Q: What does ML-HSE06 give for NaFe₂F₆ (space group P4₂nm)?
A: The estimated direct band gap is 1.87 eV.